Surrogate-model predictions

Task: estimate the ML-estimated r²SCAN+rVV10 result for a hexagonal Re (10-10)/orthorhombic AuSn4 (010) stack.
Answer: work of separation 2.67 J/m²

Task: estimate the ML-estimated r²SCAN+rVV10 result for a TiSi2 (010) (Fddd)/hexagonal PtSb (10-10) stack.
Answer: work of separation 1.91 J/m²

Q: What does ML-estimated r²SCAN+rVV10 give for a tetragonal Nb4O5 (100)/cubic Pb (100) stack?
A: The work of separation is 1.75 J/m².

Q: What does ML-estimated r²SCAN+rVV10 give for a tetragonal Pa (101)/hexagonal Pt2B (10-10) stack?
A: The work of separation is 4.83 J/m².